compound, symmetry, method, formation energy [eV per atom]
Hf6Mg6V9Zn4H40, C2/c, ML-r2SCAN+U, -0.3